Rough figures, taken from calculations and perturbed at random.

The Schottky barrier height for electrons obtained with approximate r²SCAN with HSE06 band edges for a Zr5Si3/GaP(001) stack (remark: this method failed a lab check: a barrier's change between two contacts on one III–V crystal; this method failed a lab check: a barrier's change between two nitrides or other such compounds on Si or Ge) is about 0.71 eV.
With the approximate r²SCAN+rVV10 with HSE06 band edges functional, the valence band offset ΔEv (positive if lower in the substrate) for rhombohedral Tl2O(0001) on top of hexagonal InN(0001)A works out to about -0.5 eV.
The predicted interface segregation energy E_seg with respect to bulk Ge for Cu as an interstitial at the interface of Si0.5Ge0.5 on Ge(001) (0.78×10¹⁴ per cm²) (remark: another sort of site lies lower; the alloy is an ordered stand-in), using approximate r2SCAN, is -0.4 eV.
In the case of the Y–Zr complex (Y_Al–Zr_Al) in corundum (Al2O3), the binding energy Eb (neutral defects, isolated defects minus complex) from approximate HSE06 is 0.14 eV.
Q: What is the approximate PBE0 binding energy Eb ((Y_Hf–Y_Hf)⁻¹ formed from Y_Hf⁻¹ + Y_Hf⁰, isolated defects minus complex) for the Y–Y complex (Y_Hf–Y_Hf) in baddeleyite-type HfO2? A: 0.40 eV.
In the approximate HSE06+SOC description of In0.1875Al0.8125As/In0.625Ga0.375P on GaAs(110), the valence band offset ΔEv (positive if lower in the second layer) is -0.06 eV.
The table lists the approximate r2SCAN grain boundary segregation energy per defect for a Σ3(112) grain boundary in Ir with B in hole 1, in a 2-fold cell as about -1.6 eV.
Approximate HSE06 highest saddle-point energy for solute jumps for In-vacancy-assisted migration of In-site Sc in In2O3 (Ia-3, bixbyite, -3 charge state): 2.51 eV.
Based on approximate r2SCAN, the E(d = 4.17 Å) − E(nearest pair) for q = +2 (lowest found) for the F–Zr complex (F_O–Zr_Sc) in cubic Sc2O3 (Ia-3) is estimated at -0.40 eV.
